Surrogate-model predictions

At the ML-hybrid DFT (HSE06) level, the Ag–Sc complex (Ag_Hf–Sc_Hf) in monoclinic hafnium oxide in P2₁/c, no. 14 (remark: shallow levels aren't counted) shows an ε(-3/-4) − Ev of 2.34 eV. At the ML-predicted hybrid DFT (HSE06) level, the Be–N complex (Be_Hf–N_O) in ordered Hf₀.₅Zr₀.₅O₂ in Pc, no. 7 (an ordered alloy) (remark: shallow levels aren't counted) shows an ε(+3/+2) − Ev of 2 eV. According to estimated hybrid DFT (HSE06), the Sc–Cu complex (Sc_Zr–Cuᵢ) in m-zirconia has an E_bind (Sc_Zr (q = -1) + Cuᵢ (q = -1) -> (Sc_Zr–Cuᵢ) (q = -2), energy cost of separating the pair) of 0.09 eV. According to ML-predicted hybrid DFT (HSE06), a Sc dopant on a C site paired with a vanadium dopant on a Si site in 4H-silicon carbide has an E_bind (EF = Ev + Eg/2, energy cost of separating the pair) of 1.61 eV. At the estimated hybrid DFT (HSE06) level, Ag on Ga's site next to interstitial N in wurtzite GaN in P63mc shows an E_bind (Ag_Ga (q = -2) + Nᵢ (q = +1) -> (Ag_Ga–Nᵢ) (q = -1), energy cost of separating the pair) of 1.77 eV. According to estimated hybrid DFT (HSE06), Cl on Ge's site next to interstitial Li in diamond-cubic Ge in Fd-3m has an E_bind (Cl_Ge (q = +1) + Liᵢ (q = +1) -> (Cl_Ge–Liᵢ) (q = +2), energy cost of separating the pair) of 0.36 eV. At the ML-estimated DFT (r2SCAN) level, vacancy-assisted diffusion of substitutional La on Zn sites in wurtzite zinc oxide (singly negative) shows a migration barrier of 1.64 eV. According to ML-hybrid DFT (HSE06), the Ca–W complex (Ca_Al–W_Al) in wurtzite aluminum nitride in P6₃mc, no. 186 (remark: shallow levels aren't counted) has an Ec − ε(+2/+1) of 3.48 eV.